Machine-learning estimates, not calculations

The 0 state of S_O with a neighbouring V_O in SnO in P4/nmm (tetragonal) was studied in ML-r2SCAN, where its long-range migration barrier equals 1.96 eV.

Within ML-estimated HSE06, interstitial boron diffusion in Cu2O in Pn-3m (cuprite, charge -1) is found to have a diffusion barrier of 1.32 eV.

Within ML-r2SCAN, Mn_int carrying total charge +2 in HfZrO4 in Pc (ordered ferroelectric) is found to have a migration barrier of 2.18 eV.

Within ML-predicted r2SCAN, the +6 state of interstitially diffusing Mo in ZrO2 (tetragonal) is found to have an activation energy for migration of 2.98 eV.

Migration of interstitial cobalt in HfSiO4 in I41/amd (zircon-type, charge +3) was studied in ML-r2SCAN, where its long-range migration barrier equals 1.1 eV.

Within ML-estimated r2SCAN, the +1 state of the Br interstitial in bulk 2H-WSe2 is found to have a hopping barrier for long-range diffusion of 0.85 eV.

The Li_Ir–V_Ir complex in Ir (fcc) was studied in surrogate r2SCAN, where its migration enthalpy equals 1.96 eV.

Co atom at an interstitial site [+1] in ZnSe (zinc-blende) was studied in surrogate r2SCAN, where its diffusion barrier equals 0.38 eV.

As migration by the interstitial mechanism in C in Fd-3m (diamond-cubic, charge 0) was studied in ML-predicted r2SCAN, where its long-range migration barrier equals 4.32 eV.

Within estimated HSE06, Te migration by the interstitial mechanism in AlAs in F-43m (zinc-blende, charge +2) is found to have a long-range migration barrier of 1.57 eV.

Cl_O with a neighbouring V_O, q = +1 in BeO in P63mc (wurtzite) was studied in estimated HSE06, where its activation energy for migration equals 5.75 eV.

Within estimated r2SCAN, vacancy-mediated Hf diffusion in Pt in Fm-3m (fcc, on Pt's site, paired with a vacancy of Pt) is found to have an activation energy for migration of 1.63 eV.

The +3 state of vacancy-assisted Lu on Si sites (with V_Si) in SiC in P63mc (4H) was studied in ML-r2SCAN, where its migration energy equals 4.7 eV.

Interstitial Ge atoms with charge +2 in ZnS (zinc-blende) was studied in surrogate r2SCAN, where its activation energy for migration equals 0.89 eV.

Ru_i in the +1 charge state in polar orthorhombic HfO2 was studied in ML-estimated r2SCAN, where its energy barrier for diffusion (excluding formation) equals 2.49 eV.

The 0 state of Pd_i in β-Ga2O3 was studied in ML-r2SCAN, where its migration barrier equals 0.34 eV.